Crystal	Functional	Remark	n-type barrier height [eV]
TiIr₃ on an α-Ga₂O₃(0001) substrate	ML-r2SCAN with HSE06 band edges	this method failed a lab check	0.72
GdB₂ on a GaSb(110) substrate	ML-r2SCAN with HSE06 band edges	this method failed a lab check; 4f levels left out	0.33
MoNi₃ on an InAlP₂(001) substrate	ML-r2SCAN with HSE06 band edges	this method failed a lab check	1.13
NbCrN on diamond(111)	ML-r2SCAN with HSE06 band edges	this method failed a lab check	4.23